Surrogate-model predictions

At the estimated r2SCAN+rVV10 level, Fm-3m Ir(110) on Pm-3m Sr3BiN(110) (remark: this method failed a lab check: work of separation) shows a work of separation per unit area of 1.96 J m-2.

At the estimated r2SCAN+rVV10 level, the hexagonal NiAs(10-11)/hexagonal CdS(10-10) interface (remark: this method failed a lab check: work of separation) shows a work of separation per unit area of 1.04 J m-2.

At the estimated r2SCAN+rVV10 level, the rhombohedral GaF3(10-14)/rock-salt NiO(100) interface shows a work of separation per unit area of 0.93 J m-2.

According to estimated r2SCAN+rVV10, the α-Al(111)/cubic ErAuSn(110) interface (remark: this method failed a lab check: work of separation) has a work of separation per unit area of 1.97 J m-2.

At the estimated r2SCAN+rVV10 level, the cubic CoSi2(110)/tetragonal CoSn2(100) interface shows a work of separation per unit area of 1.75 J m-2.

According to estimated r2SCAN+rVV10, the tetragonal Ti5Se4(110)/cubic HfN(100) interface has a work of separation per unit area of 1.2 J m-2.

According to estimated r2SCAN+rVV10, the orthorhombic Sr2PdO3(001)/cubic InP(111)B interface has a work of separation per unit area of 0.85 J m-2.

At the estimated r2SCAN+rVV10 level, the cubic PrN(100)/cubic CuCl(100) interface shows a work of separation per unit area of 1.24 J m-2.